Estimates for ideal, clean interfaces

cubic YbIn(110)/orthorhombic Zr$_2$Se(100) interface by ML-r2SCAN+rVV10 → ideal work of separation (W$_{sep}$) 1.81 J/m²
cubic TmNiSb(110)/monoclinic As$_2$Se$_3$(010) interface by ML-r2SCAN+rVV10 → ideal work of separation (W$_{sep}$) 1.29 J/m²
orthorhombic Ca$_2$Si(011)/orthorhombic TlAgTe(100) interface by ML-r2SCAN+rVV10 → ideal work of separation (W$_{sep}$) 1.38 J/m²
orthorhombic CaAg(111)/hexagonal RhTe(10$\bar{1}$0) interface by ML-r2SCAN+rVV10 → ideal work of separation (W$_{sep}$) 1.59 J/m²
Cd(0001)/TiB(210) interface by ML-r2SCAN+rVV10 (remark: this method has passed no lab check, and failed one on pairs that react) → separation work 2 J/m²
monoclinic ZrSe$_3$(001)/tetragonal Ba$_4$Sb$_2$O(101) interface by ML-r2SCAN+rVV10 → ideal work of separation (W$_{sep}$) 0.66 J/m²
cubic Rb$_2$Te(111)/orthorhombic BaCO$_3$(100) interface by ML-r2SCAN+rVV10 → ideal work of separation (W$_{sep}$) 0.2 J/m²
tetragonal YSi$_2$(001)/monoclinic Al$_2$O$_3$(100) interface by ML-r2SCAN+rVV10 (remark: this method failed a lab check: work of separation) → ideal work of separation (W$_{sep}$) 0.45 J/m²
cubic SrPd$_2$(110)/hexagonal YB$_2$(10$\bar{1}$1) interface by ML-r2SCAN+rVV10 → ideal work of separation (W$_{sep}$) 2.52 J/m²
rhombohedral AlF$_3$(11$\bar{2}$0)/cubic Rb$_2$SnCl$_6$(110) interface by ML-r2SCAN+rVV10 → ideal work of separation (W$_{sep}$) 0.55 J/m²
orthorhombic CoB(001)/trigonal MgAl$_2$C$_2$(0001) interface by ML-r2SCAN+rVV10 (remark: this method failed a lab check: work of separation) → ideal work of separation (W$_{sep}$) 2.84 J/m²
P63/mcm Hf5Si3(0001) on P42/mnm MgF2(100) by ML-r2SCAN+rVV10 (remark: this method failed a lab check: work of separation) → ideal work of separation (W$_{sep}$) 0.8 J/m²
cubic Mo(111)/tetragonal MoSi$_2$(110) interface by ML-r2SCAN+rVV10 → ideal work of separation (W$_{sep}$) 4.36 J/m²
R3m NiS(11-20) on I4/mcm Hf2Si(101) by ML-r2SCAN+rVV10 → ideal work of separation (W$_{sep}$) 3.04 J/m²
cubic ThGe(100)/orthorhombic KCuO$_2$(010) interface by ML-r2SCAN+rVV10 (remark: this method failed a lab check: work of separation) → ideal work of separation (W$_{sep}$) 1.86 J/m²
tetragonal Pd$_4$S(100)/rhombohedral Ga$_2$O$_3$(0001) interface by ML-r2SCAN+rVV10 (remark: this method failed a lab check: work of separation) → ideal work of separation (W$_{sep}$) 1.54 J/m²
monoclinic CuAl(11$\bar{2}$)/orthorhombic NbB(010) interface by ML-r2SCAN+rVV10 → ideal work of separation (W$_{sep}$) 3.84 J/m²
Ag(001)/LiF(110) interface by ML-r2SCAN+rVV10 (remark: this method failed a lab check: a work of adhesion's change between two substrates) → separation work 0.47 J/m²
cubic Yb(110)/rhombohedral PrAlO$_3$(10$\bar{1}$4) interface by ML-r2SCAN+rVV10 (remark: this method failed a lab check: work of separation) → ideal work of separation (W$_{sep}$) 1.42 J/m²
orthorhombic RuB$_2$(110)/cubic Mo(110) interface by ML-r2SCAN+rVV10 → ideal work of separation (W$_{sep}$) 5.16 J/m²
hexagonal Re(0001)/cubic Cu(100) interface by ML-r2SCAN+rVV10 → ideal work of separation (W$_{sep}$) 3.93 J/m²
tetragonal CrO$_2$(110)/orthorhombic SiSe$_2$(010) interface by ML-r2SCAN+rVV10 (remark: this method failed a lab check: work of separation) → ideal work of separation (W$_{sep}$) 0.52 J/m²
GeTe(110) [Fm-3m] on top of Rb2PtCl6(110) [Fm-3m] by ML-r2SCAN+rVV10 → ideal work of separation (W$_{sep}$) 0.25 J/m²
cubic VH$_2$(110)/orthorhombic YAlO$_3$(100) interface by ML-r2SCAN+rVV10 (remark: this method failed a lab check: work of separation) → ideal work of separation (W$_{sep}$) 1.76 J/m²